Estimated by a model fitted to DFT

orthorhombic PdGe(111) deposited on orthorhombic GeS(100) by ML-predicted r2SCAN+rVV10 (remark: this method failed a lab check: work of separation) → work of interfacial separation 0.99 J/m^2